Estimates, from a fitted model

ML-estimated band gap [eV]
Mg2SbN3: 2.8
Ca3Mn0.1Ru1.9O7: 0.59
Sr3As1.4Sb0.6: 1.2
In5Cu0.07Ag0.93S8: 1.6
Cu8SnO6: 1.8
S24H26N2O2Se2: 2.9
Al3LaB4S12: 3.3
Na2TeI4O14: 3.6